Machine-learning estimates for possibly hypothetical materials.

With ML-r²SCAN, we obtain for the (103) facet of AuTi15Te8Se8 (space group P1) a surface energy of 0.70 J m⁻². Calculations on the (001) facet of ordered Sr0.25Ca0.75NiMo2O8 (space group C2) with ML-r²SCAN+U yield a surface energy of 0.61 J m⁻². With ML-r²SCAN, we obtain for the (110) surface of CaLaMgSn (space group F-43m) a surface energy of 0.70 J m⁻². With ML-r²SCAN, we obtain for the (10-12) facet of W5NbC6 (tungsten niobium carbide) (space group P3112) a surface energy of 3.55 J m⁻². With ML-r²SCAN, we obtain for the (100) surface of La3Ti2As10Pt2Au3 (space group Pnma) a surface energy of 0.84 J m⁻². With ML-r²SCAN, we obtain for the (411) facet of Sc4MgIn3 intermetallic (space group I4/mmm) a surface energy of 1.25 J m⁻². Calculations on the (1-10) surface of La3Dy9Pd2Se10 (space group P1) with ML-r²SCAN+rVV10 yield a surface energy of 0.90 J m⁻². Calculations on the (0001) facet of LiLuTe2 (lithium lutetium telluride) (space group P3m1) with ML-r²SCAN+D4 yield a surface energy of 0.34 J m⁻². Calculations on the (010) facet of RaMg(CO3)2 (space group P21/c) with ML-r²SCAN yield a surface energy of 0.55 J m⁻². Calculations on the (100) facet of GdZnSbO (space group P4/nmm) with ML-r²SCAN yield a surface energy of 0.75 J m⁻². With ML-r²SCAN, we obtain for the (010) facet of CaTi2MnO6 (calcium titanium manganese oxide) (space group Amm2) a surface energy of 1.14 J m⁻². With ML-r²SCAN, we obtain for the (100) surface of Pt9CuSb2 (space group P4/mmm) a surface energy of 1.51 J m⁻².